glassy W0.58Te0.13S0.29
functional: ML-r2SCAN with HSE06's shift
remark: a learned potential made the glass; this method failed a lab check
estimated Tauc gap: 2.19 eV

amorphous Nb67Na24B9 oxide
functional: ML-r2SCAN with HSE06's shift
remark: a learned potential made the glass; this method failed a lab check
estimated Tauc gap: 4.25 eV

glassy Si0.71Ti0.13B0.1Al0.06O1.92
functional: ML-r2SCAN with HSE06's shift
remark: a learned potential made the glass; this method failed a lab check
estimated Tauc gap: 4.88 eV

amorphous Si75Sc25 oxide
functional: ML-r2SCAN with HSE06's shift
remark: a learned potential made the glass; this method failed a lab check
estimated Tauc gap: 6.25 eV

glassy Al0.8Si0.08Hf0.07Ta0.05O1.63
functional: ML-r2SCAN with HSE06's shift
remark: a learned potential made the glass; this method failed a lab check
estimated Tauc gap: 5.56 eV

glassy Zn0.12S0.88
functional: ML-r2SCAN with HSE06's shift
remark: a learned potential made the glass; this method failed a lab check
estimated Tauc gap: 2.22 eV

amorphous As58P10Sb6S26
functional: ML-r2SCAN with HSE06's shift
remark: a learned potential made the glass; this method failed a lab check
estimated Tauc gap: 0.97 eV

amorphous Al38Hf32K30 oxide
functional: ML-r2SCAN with HSE06's shift
remark: a learned potential made the glass; this method failed a lab check
estimated Tauc gap: 5.49 eV

glassy Hf0.63Zn0.3Te0.07O1.7
functional: ML-r2SCAN with HSE06's shift
remark: a learned potential made the glass; this method failed a lab check
estimated Tauc gap: 4.56 eV

amorphous Zr58Hf38Lu4 oxide
functional: ML-r2SCAN with HSE06's shift
remark: a learned potential made the glass; this method failed a lab check
estimated Tauc gap: 5.16 eV

glassy Ta0.32Ga0.18Se0.5
functional: ML-r2SCAN with HSE06's shift
remark: a learned potential made the glass; this method failed a lab check
estimated Tauc gap: 2.00 eV

a-ZrO2-Al2O3-MgO (molar ratio 84.9:7.5:7.5)
functional: ML-r2SCAN with HSE06's shift
remark: a learned potential made the glass; this method failed a lab check
estimated Tauc gap: 5.19 eV